Approximate values from a learned model:

compound & method & junction contact potential [eV] \\
\hline
P-62m Pd2Si(11-21) on Fm-3m Ir(111) & ML-r2SCAN+rVV10 & -0.57 \\
Pm-3n Mo3Si(100) on R-3c Zr3O(10-11) & ML-r2SCAN+rVV10 & 1.02 \\
C2/m NbAs2(20-1) on P63/mmc Zn(0001) & ML-r2SCAN+rVV10 & 0.90 \\
hexagonal WN(0001)/tetragonal Mo5Ge3(100) stack & ML-r2SCAN+rVV10 & 1.03 \\
tetragonal BaNb4O6(001)/orthorhombic Y3Ge4(001) stack & ML-r2SCAN+rVV10 & -0.15 \\
Pnma TiSi(001) on P4/mmm CuAu(001) & ML-r2SCAN+rVV10 & -0.51 \\
Fm-3m Co2FeAl(110) on Fm-3m TiN(100) & ML-r2SCAN+rVV10 & 2.03 \\
I4/mmm NbGa3(001) on I4/mcm CuAl2(211) & ML-r2SCAN+rVV10 & -0.06 \\
P4/mbm Hf3Si2(111) on Im-3m Fe(100) & ML-r2SCAN+rVV10 & 0.27 \\
orthorhombic ZrPtGe(100)/tetragonal Sr2Nb5O9(001) stack & ML-r2SCAN+rVV10 & 0.51 \\
cubic LaS(100)/bcc Cr(111) stack & ML-r2SCAN+rVV10 & -1.85 \\
P21/c Pd7Se2(100) on Pa-3 CuS2(100) & ML-r2SCAN+rVV10 & -0.34 \\
Heusler Co2FeGa(100)/C15 LuIr2(100) stack & ML-r2SCAN+rVV10 & -0.51 \\
cubic YbHg(110)/trigonal HfTe2(0001) stack & ML-r2SCAN+rVV10 & -1.58 \\
tetragonal NbAs(103)/hexagonal AlB2(10-11) stack, coincidence cell 3 & ML-r2SCAN+rVV10 & 0.42 \\
cubic FeCo(110)/hexagonal Ti(0001) stack, coincidence cell 2 & ML-r2SCAN+rVV10 & 0.31 \\
P63/mmc Ta3AlC2(0001) on I41/amd Sn(101) & ML-r2SCAN+rVV10 & 0.80 \\
Pbcn Mo2C(101) on P-6m2 TaN(10-10) & ML-r2SCAN+rVV10 & -1.28 \\
fcc Ag(111)/D03 LaMg3(100) stack & ML-r2SCAN+rVV10 & 1.22 \\
P6/mmm NdGa2(0001) on I4/mcm Mo2B(101) & ML-r2SCAN+rVV10 & 0.15 \\
cubic Nb3Al2C(110)/hexagonal Hf(0001) stack & ML-r2SCAN+rVV10 & -0.52 \\
hexagonal Ti2InN(0001)/bcc Cr(100) stack & ML-r2SCAN+rVV10 & 1.01 \\
tetragonal TaO2(100)/rutile IrO2(100) stack & ML-r2SCAN+rVV10 & -1.62 \\
orthorhombic FeAl3Si2(100)/monoclinic Ta6S(100) stack, coincidence cell 2 & ML-r2SCAN+rVV10 & 0.74 \\
Fm-3m VH2(111) on P63/mmc La(0001) & ML-r2SCAN+rVV10 & 1.16 \\
hexagonal Pt2Ge(10-11)/fcc Au(111) stack, coincidence cell 2 & ML-r2SCAN+rVV10 & -0.10 \\
fcc Pd(111)/cubic Ir(100) stack, coincidence cell 2 & ML-r2SCAN+rVV10 & -0.38 \\
hexagonal Ni3N(10-11)/fcc Al(100) stack & ML-r2SCAN+rVV10 & 0.35 \\
Pnma PdGe(011) on P63/mmc Ti3SiC2(0001) & ML-r2SCAN+rVV10 & -0.14 \\
Pm-3m HoMg(110) on P-3m1 PdTe2(0001) & ML-r2SCAN+rVV10 & -1.08 \\
tetragonal MnIr(110)/cubic Fe4N(100) stack & ML-r2SCAN+rVV10 & 0.62 \\
tetragonal Ta2Ni(110)/hexagonal VP(10-10) stack & ML-r2SCAN+rVV10 & -0.92 \\